Ag1 O6 Sr5 (space group No. 12) by ML-r2SCAN and HSE06 -> low-frequency dielectric constant 19.0
O6 Re1 Sb1 (space group No. 225) by ML-DFT (r2SCAN) -> low-frequency dielectric constant 30.8